# ML estimates (not first-principles results)

ML-r2SCAN shifted to the HSE06 gap gives BiIn3(BO3)4 in R32 a refractive index at long wavelengths of 1.88.